Surrogate-model predictions for possibly hypothetical materials.

Ba5Pt2Sb in I4/mcm; ML-r2SCAN meta-GGA; hydrostatic bulk modulus 28 GPa
BaPd3In2 in P63/mmc; ML-r2SCAN meta-GGA; hydrostatic bulk modulus 66 GPa
Cd3SSe2 in Cc; ML-r2SCAN+rVV10; hydrostatic bulk modulus 57 GPa
CsSmHgTe3 in P21; ML-r2SCAN+rVV10; hydrostatic bulk modulus 21 GPa
Hf2PtRh in P4/mmm; ML-r2SCAN meta-GGA; hydrostatic bulk modulus 193 GPa
Mg3S5Sr2 in Pm; ML-r2SCAN meta-GGA; hydrostatic bulk modulus 50 GPa
Ga3Mg8N4Ru3 in C2/m; ML-r2SCAN meta-GGA; hydrostatic bulk modulus 106 GPa
Au6GaZn in P-6m2; ML-r2SCAN meta-GGA; hydrostatic bulk modulus 141 GPa
Cr3CsO8 in Pnma; ML-r2SCAN+U; hydrostatic bulk modulus 27 GPa
Ge7In2 in P-3m1; ML-r2SCAN meta-GGA; hydrostatic bulk modulus 60 GPa
B2BaO6Sb in R-3; ML-r2SCAN meta-GGA; hydrostatic bulk modulus 87 GPa
BaZr2Zn4Sn4Ir8 in P4/mmm; ML-r2SCAN meta-GGA; hydrostatic bulk modulus 121 GPa
Co2Ni5Ga4Sb4 in R3m; ML-r2SCAN+rVV10; hydrostatic bulk modulus 133 GPa
Co3CuNi2Se8 in R3m; ML-r2SCAN meta-GGA; hydrostatic bulk modulus 98 GPa
YCu2Zn in P4/mmm; ML-r2SCAN meta-GGA; hydrostatic bulk modulus 87 GPa
Cr4NiS8Zn in F-43m; ML-r2SCAN meta-GGA; hydrostatic bulk modulus 92 GPa